Estimates, from a fitted model

Columns: ML-estimated formation enthalpy [eV atom⁻¹]; ML-estimated bulk modulus K [gigapascals]
NH4Al(PO4)2: -1.98, 43.7
antimony phosphide: -0.04, 42.0
MgP: -0.68, 62
Al4S4C: -1.10, 61
Fe0.4Cu0.6: 0.10, 134
HoIO: -3.01, 41.4
RuS1.9O0.06: -0.70, 191
Fe2Al2CO4: -2.09, 158
Ge0.6Si0.4Se2: -0.44, 23.5
K2CdCl4: -1.91, 18.8
Gd4Bi6O15: -2.30, 77
K2CuO2: -1.29, 43.9
V4Cu3Cd: 0.06, 140
TlHCl2: -0.87, 15.5
Cs2NaCrBr6: -1.68, 16.3
V2ZnSiO4: -2.35, 148
LaFe2: 0.00, 76
BaY2CuS5: -2.02, 65
Mn2Nb2O9: -2.44, 146
Pr3PO7: -3.54, 126
V2Au3: -0.06, 170
Sc6Rh4S15: -1.51, 82
Fe1.2Ti1.8O4: -2.66, 159
Ag5Te2F: -0.40, 55
TmH12I3O6: -1.18, 19.2
Nb1.8Al2.2: -0.39, 157
InGe3: 0.03, 62
NaReS4 [I4_1/a]: -0.57, 21.2
YBrO: -3.31, 42.9
GdRu3: -0.11, 173
TlIBr2: -0.53, 12.8
Sc4C3: -0.73, 131